Surrogate-model predictions for possibly hypothetical materials:

kesterite AgCuZnSnSe4, Li_Zn by ML-DFT-HSE06 (remark: further charges may be stable) -> transition level above valence band (0/-1) 0.05 eV
Fm-3m SrS(100) on Pm-3m Ti3AlC(100) by ML-r²SCAN+rVV10 (remark: this method failed a lab check) -> work of separation 1.18 J/m²
melt-quenched amorphous Zn-Al-O (cation ratio Zn:Al = 82:18) by ML-DFT-r2SCAN (remark: a learned potential made the glass) -> static dielectric constant 11.3
RbScS2 [R-3m, no. 166], (10-14) surface plane by ML-DFT-r2SCAN -> ionization energy 4.62 eV
ZnO(000-1) covered by TiCu2Al by ML-r²SCAN with HSE06 band edges (remark: this method failed a lab check) -> electron barrier 0.21 eV
RhRuNbO6 [P2/m] by ML-DFT-r2SCAN -> phonon-limited resistivity at 300 K 62 μΩ cm
K-doped Pt at 650 K by ML-DFT-r2SCAN -> free energy of segregation to grain boundaries -1.29 eV
Pd2Mn2Sn [P4/mbm, no. 127] by ML-DFT-r2SCAN -> estimated band gap 0.00 eV
K2Se(110) covered by SrMg2Sb2(10-11), fit 2 by ML-r²SCAN+rVV10 (remark: this method failed a lab check) -> work of separation 0.54 J/m²
melt-quenched amorphous Zr-N (23 at.% N, balance Zr) by ML-DFT-r2SCAN (remark: a learned potential made the glass; the modulus is about 15% above a fully relaxed glass's) -> Young's modulus 115 GPa
Sc6Fe2Hg [Immm, no. 71], (001) surface plane by ML-DFT-r2SCAN -> work function 3.10 eV
Fr3RhF6 [C222, no. 21] by ML-DFT-r2SCAN -> mean electron mass 5.4 m_e
LaPd4Zn8 [Cm, no. 8] by ML-DFT-r2SCAN -> energy of formation -0.47 eV/atom
Sc16Ge15VO56 [R-3m] by ML-DFT-r2SCAN -> electronic permittivity by r2SCAN 4.48
melt-quenched amorphous zinc gallium tantalum oxide (Zn0.65Ga0.2Ta0.15O1.325) by ML-r²SCAN+rVV10 (remark: a learned potential made the glass) -> formation energy -1.99 eV/atom
Nb(SbF6)F4 [P-1] by ML-r²SCAN+rVV10 -> mean electron mass 11.2 m_e
melt-quenched amorphous Si-Mg-O (cation ratio Si:Mg = 81:19) by ML-DFT-r2SCAN (remark: a learned potential made the glass) -> formation energy -2.91 eV/atom
P4/mbm KAlF4(001) on Pnma Ca2Si(100) by ML-r²SCAN+rVV10 with HSE06 band edges -> valence offset (film less substrate) -7.25 eV
Sn13O10F6 [C2/c, no. 15] by ML-DFT-r2SCAN -> bulk modulus 19.2 GPa
Fe(110)/Ta-terminated TaN(0001) (ε-TaN structure) by ML-r²SCAN+rVV10 (remark: this method failed a lab check) -> work of separation 5.68 J/m²
Ir(001) on BeO(11−20) (wurtzite structure) by ML-r²SCAN+rVV10 with HSE06 band edges -> electron barrier 5.68 eV
LiTmO2 [I4_1/amd, no. 141] by ML-r²SCAN, quasi-harmonic to first order -> mean linear thermal expansion at 300 K by r2SCAN 15.2 10⁻⁶/K
CaAl2S2 [R-3m], (01-12) surface by ML-DFT-r2SCAN -> surface energy 0.50 J/m2
Ba2EuH2ClF3 [P-1, no. 2] by ML-DFT-r2SCAN (remark: without LO-TO splitting) -> top optical phonon 1008 cm-1